Machine-learning estimates, not calculations

According to estimated r²SCAN+rVV10, a film of Ni₃Sn₄(20-1) [C2/m] on Li₂Te(111) [Fm-3m] (remark: this method failed a lab check: work of separation) has an interface separation energy of 0.6 J/m2.
At the estimated r²SCAN+rVV10 level, a film of WSe₂(0001) [P6₃/mmc] on AgScSe₂(10-10) [P-3m1] shows an interface separation energy of 0.3 J/m2.
At the estimated r²SCAN+rVV10 level, Ru(0001) on BN(0001) (layered boron nitride structure) (remark: this method failed its lab check) shows a work of interfacial separation per unit area of 0.6 J/m2.
According to estimated r²SCAN+rVV10, the Sr-terminated SrVO₃(001)/Pt(001) interface (remark: this method has passed no lab check, and failed one on pairs that react) has a work of interfacial separation per unit area of 1.6 J/m2.
At the estimated r²SCAN+rVV10 level, Pm-3m NdCd(111) on P42/mnm MoO2(101) shows an interface separation energy of 3.3 J/m2.
According to estimated r²SCAN+rVV10, a film of Ir(100) [Fm-3m] on HfRu(110) [Pm-3m] has an interface separation energy of 6.1 J/m2.
At the estimated r²SCAN+rVV10 level, a film of LaGa₂(10-12) [P6/mmm] on TaC(100) [Fm-3m] shows an interface separation energy of 1.8 J/m2.
At the estimated r²SCAN+rVV10 level, Cmcm ZrSi2(001) on P63/mmc Mg(10-11) shows an interface separation energy of 2 J/m2.